monolayer PtSe2 on Al(111) was studied in ML-r2SCAN+rVV10 with HSE06 band edges (remark: this method failed a lab check), where its E_c − E_F at the interface equals 0.83 eV.
Within ML-r2SCAN+rVV10 with HSE06 band edges, 1L-Bi2Te3 supported on Pd(111) (remark: this method failed a lab check) is found to have an E_c − E_F at the interface of -0.41 eV.
Within ML-r2SCAN+rVV10 with HSE06 band edges, 1L-SnSe2 supported on Au(110) (remark: this method failed a lab check) is found to have an E_c − E_F at the interface of 0.03 eV.
1L-Bi2Se3 supported on Nb2CS2 was studied in ML-r2SCAN+rVV10 with HSE06 band edges (remark: this method failed a lab check), where its E_c − E_F at the interface equals 0.17 eV.
1L-GaTe supported on TiTe2 was studied in ML-r2SCAN+rVV10 with HSE06 band edges (remark: this method failed a lab check), where its E_c − E_F at the interface equals 1.33 eV.
1L-SnS supported on Zn(0001) was studied in ML-r2SCAN+rVV10 with HSE06 band edges (remark: this method failed a lab check), where its E_c − E_F at the interface equals 0.89 eV.
Within ML-r2SCAN+rVV10 with HSE06 band edges, 1L-GaS supported on Al(100) (remark: this method failed a lab check) is found to have an E_c − E_F at the interface of 0.84 eV.
monolayer PtTe2 on ZrTe2 was studied in ML-r2SCAN+rVV10 with HSE06 band edges (remark: this method failed a lab check), where its E_c − E_F at the interface equals 0.88 eV.